{"compound": "non-crystalline Si0.78Mg0.14B0.08O1.324N0.331", "method": "ML-r2SCAN+rVV10", "remark": "a learned potential made the glass", "E_form [eV/atom]": -2.49}